| compound | symmetry | functional | static permittivity |
|---|---|---|---|
| MgBiTeP | I2_12_12_1 | ML-r2SCANh | 20 |